| formula | space group | case | theory | result |
|---|---|---|---|---|
| CaGaAlBN4 | P31, trigonal | (11-20) slab | ML-r²SCAN | surface formation energy 1.40 J/m^2 |
| BiSb7S12 | C2/m | Bi and Sb on each other's sites, charge: 0 | ML-r²SCAN+rVV10 | site-exchange energy for two neighboring atoms -0.08 eV |